A fitted model's guesses for known or invented materials.

crystal  symmetry  system  functional  ionization potential [eV]
(20-1) Ca2Mg3O8 surface  C2/m, monoclinic  from the bulk band edges  ML-r2SCAN+U  5.32
(114) CuIn3P2Se2 surface  P-4m2, tetragonal  from the bulk band edges  ML-HSE06 hybrid DFT  5.39